Machine-learning estimates for real and hypothetical materials (not calculations):

ML-r2SCAN gives Y8CoIn3 (P63mc) an interband contribution to ε_2 at 0.5 eV of 39. ML-r2SCAN predicts that Y4Pb3O12 (P-1) has a hydrostatic bulk modulus of 142 GPa.